formula, symmetry, case, method, remark, result
AgBTe2, C2/c, "(13-1) surface, from the bulk band edges", ML-hybrid DFT (HSE06), -, valence band maximum below the vacuum level 5.0 eV
BYF, I-42m, -, ML-r2SCAN+rVV10, -, E_form -3.9 eV atom⁻¹
ordered AgIn0.5Al0.5Te2(10-1) slab, Pc, -, ML-DFT (r2SCAN), -, valence band maximum below the vacuum level 5.4 eV
InSnAsO6, P-1, temperature: 300, ML-DFT (r2SCAN), -, "κ_L (avg., isotopically pure, 300 K, r2SCAN-BTE) 13 W/(m·K)"
Al2Ni2Sn4Ir, Pm, -, ML-DFT (r2SCAN), -, E_form -0.3 eV atom⁻¹
Hf7WN8, Fm-3m, (110) surface, ML-DFT (r2SCAN), -, E_vac − E_F 3.1 eV
strontium pyrovanadate, C2/m, Mo dopant on a vanadium site (Mo_{V}), ML-DD-RSH-CAM, further charges may be stable, E(1+/0) - E_VBM 4.8 eV
calcium monophosphide, P-6m2, -, ML-hybrid DFT (HSE06), -, E_form -1.1 eV atom⁻¹
Mg3Al8Ge3P14, Pm, -, ML-DFT (r2SCAN), -, high-frequency dielectric constant ε_∞ (r2SCAN) 7.9
Ba3As2S4O4, P21/c, Be dopant on an As site (BeAs), ML-hybrid DFT (HSE06), further charges may be stable, E(1+/0) - E_VBM 0.9 eV
fcc magnesium, -, dilute Pd impurity, ML-DFT (r2SCAN), -, solution energy relative to the elemental solute -1.3 eV
BaAl9NiIrRu2, Imma, -, ML-DFT (r2SCAN), -, bare plasma frequency ω_pl 3.4 eV
Sr3Yb2Bi4, C2/m, (10-1) surface, ML-r2SCAN+rVV10, -, E_vac − E_F 3.6 eV
NaSH, P21/m, -, ML-DFT (r2SCAN), -, bulk modulus 19 GPa
Ge/In0.3125Al0.6875P on Ge(001), -, -, ML-HSE06 + SOC, this method failed a lab check, VBO (Ge relative to In0.3125Al0.6875P) 1.3 eV
CsK5F6, C2, -, ML-DFT (r2SCAN), -, hole effective mass 8 m_0
amorphous Sr0.62Ta0.38O1.57, -, -, ML-r2SCAN+rVV10, a learned potential made the glass, material density 5.9 g/cm^3
C8H8Ag2CoN6O11, P-1, -, ML-hybrid DFT (HSE06), -, predicted energy gap 3.5 eV
P-43m Cu3VSe4(100) on Pca21 ZrO2(210), -, -, ML-r2SCAN+rVV10, this method failed a lab check, work of separation (WoS) 0.9 J m-2
NaZn11AgS12, Pc, -, ML-r2SCAN and HSE06, -, high-frequency dielectric constant 5.1
InGaZnO4(11-20) [R3m]/As2Se3(010) [P21/c] heterojunction, -, -, ML-r2SCAN+rVV10 with HSE06 band edges, -, VBO (InGaZnO4 relative to As2Se3) -1.4 eV
GaAs1−xPx (x = 0.125)–InxGa1−xP (x = 0.3125) heterointerface (substrate: GaAs(001)), -, -, ML-HSE06 + SOC, this method failed a lab check, CBO (In0.3125Ga0.6875P relative to GaAs0.875P0.125) 0.2 eV
Al2Te2O7, C2/c, at 300 kelvin, ML-DFT (r2SCAN), -, isotopically pure lattice thermal conductivity 4 W/(m·K)
Sn(HVO3)2, P-3m1, -, ML-r2SCAN+rVV10, -, E_form -1.9 eV atom⁻¹